Surrogate-model predictions

P-421c Pd4S(001) on I4/mmm In(101) by ML-estimated r2SCAN+rVV10 -> work of separation (WoS) 3.12 J m-2
C2/m Pt3Si(110) on P42/mnm MgSb2O6(001) by ML-estimated r2SCAN+rVV10 (remark: this method failed a lab check: work of separation) -> work of separation (WoS) 2.43 J m-2
P-4m2 AlGaAs2(100) [zincblende (110)] on Pn-3m SiC2N4(110) by ML-estimated r2SCAN+rVV10 -> work of separation (WoS) 0.55 J m-2
P2_1/c Ag2SiS3(10-1) on top of R-3m Th3N4(0001) by ML-estimated r2SCAN+rVV10 -> work of separation (WoS) 0.65 J m-2